Surrogate-model predictions

[ML-predicted HSE] zircon-type ZrSiO4, Ga interstitial migration, q=-1: migration barrier = 0.45 eV
[ML-HSE] monoclinic ZrO2, P-Ti pair (P_Zr–Ti_Zr) (remark: shallow levels aren't counted): charge-state transition level (2-/4-) referenced to the VBM = 5.05 eV